# Values estimated by a neural network (not simulated directly)

Calculations on Sc₆IrAu₅ (Cmmm, No. 65) with ML-r²SCAN yield an ε2^inter(0.75 eV) of 30.